Approximate values: calculated results with some random noise added.

For Si on Zr's site next to a vacancy of O in monoclinic ZrO2 (P21/c), the (2+/0) CTL above the VBM at the approximate PBE0 level of theory is about 4.53 eV.
The approximate HSE06 (2+/0) CTL above the VBM for the Be-vacancy pair (Be_Ga–v_N) in wurtzite GaN (No. 186) is about 1.67 eV.
Q: What is the approximate PBE0 (2+/+) CTL above the VBM for the Sc-vacancy pair (Sc_Mg–v_O) in MgO (No. 225)? A: 3.98 eV.
If you need the (3+/+) CTL above the VBM for S on O's site next to interstitial H in monoclinic HfO2 (P21/c) (remark: a level of S_O–H_i may be missing), approximate PBE0 gives about 2.37 eV.
In the approximate HSE06 description of the C-vacancy pair (C_P–v_In) in zinc-blende InP (No. 216) (remark: C_P–v_In(+1) can rearrange into a lower defect; C_P–v_In(0) can rearrange into a lower defect; C_P–v_In can rearrange into a lower defect), the (+/0) CTL above the VBM is 0.2 eV.
The approximate HSE06 value of the (0/-) CTL above the VBM for the Al-Zn pair (Al_In–Zn_In) in c-In2O3 is 0.71 eV.
If approximate HSE06 is used for the Sn-vacancy pair (Sn_Zn–v_Zn) in wurtzite ZnO (No. 186), the resulting (+/0) CTL above the VBM is -0.09 eV.
Applied to the Al-Al pair (Al_Zr–Al_Zr) in monoclinic ZrO2 (No. 14), approximate PBE0 gives the (0/2-) CTL above the VBM as 1.67 eV.
Checked the approximate HSE06 (+/0) CTL above the VBM for Ca replacing In (Ca_In) in bixbyite In2O3 (remark: the host may rearrange around Ca_In(+1)) and got about -0.05 eV.
Property: (5+/3+) CTL above the VBM; system: the C-F pair (C_O–F_O) in beta-Ga2O3 (No. 12) (remark: C_O–F_O(+5) may not be converged; the host may rearrange around C_O–F_O(+3)); approximate PBE0 value: 1.83 eV.
